Predictions of a model fitted to DFT for materials that may not exist (not simulated directly).

* Al2MgN4Si (space group I-42m, #121), Ni_Mg: ML-r2SCAN with HSE06 band edges (remark: further charges may be stable) acceptor ionization energy (0/−) 3.69 eV
* C2SbZr3(21-30) (space group P6_3/mmc, #194): ML-r²SCAN OH adsorption energy using the regularized-restored SCAN (r²SCAN) functional -2.14 eV